Surrogate-model predictions

ML-estimated r2SCAN+rVV10 run on α-Ti3SiC2(0001)/rhombohedral Cs2O(0001) interface (remark: this method failed a lab check: work of separation) finished: ideal work of separation (W_sep) = 0.69 J m⁻²
ML-estimated r2SCAN+rVV10 run on orthorhombic BaSiO3(001)/tetragonal Bi2O2Te(112) interface finished: ideal work of separation (W_sep) = 0.71 J m⁻²
ML-estimated r2SCAN+rVV10 run on orthorhombic SrCaSi(001)/rhombohedral NaYS2(10-14) interface finished: ideal work of separation (W_sep) = 0.91 J m⁻²
ML-estimated r2SCAN+rVV10 run on cubic NiMnSb(111)/trigonal PtS2(0001) interface (remark: this method failed a lab check: work of separation) finished: ideal work of separation (W_sep) = 1.9 J m⁻²
ML-estimated r2SCAN+rVV10 run on tetragonal Ta2B(001)/cubic TbHg(100) interface finished: ideal work of separation (W_sep) = 3.52 J m⁻²
ML-estimated r2SCAN+rVV10 run on Fm-3m LaSb(100) on Pm-3m LuPd(110) finished: ideal work of separation (W_sep) = 1.51 J m⁻²
ML-estimated r2SCAN+rVV10 run on P21/m Ir4Si5(001) on Fm-3m Al(111) finished: ideal work of separation (W_sep) = 2.75 J m⁻²
ML-estimated r2SCAN+rVV10 run on trigonal Ti3O(0001)/pyrite-type PdSb2(111) interface finished: ideal work of separation (W_sep) = 3.43 J m⁻²
ML-estimated r2SCAN+rVV10 run on Pnma SrHfO3(010) on Pnma CuSbS2(001) finished: ideal work of separation (W_sep) = 0.75 J m⁻²
ML-estimated r2SCAN+rVV10 run on Imma BaAg2(011) on P-3m1 Ag2F(10-10) finished: ideal work of separation (W_sep) = 2.12 J m⁻²
ML-estimated r2SCAN+rVV10 run on I4/mmm Pa(101) on P2/c ScNbO4(110) (remark: this method failed a lab check: work of separation) finished: ideal work of separation (W_sep) = 2.69 J m⁻²
ML-estimated r2SCAN+rVV10 run on fcc Cu(111)/tetragonal FeF2(001) interface (remark: this method failed a lab check: work of separation) finished: ideal work of separation (W_sep) = 1.16 J m⁻²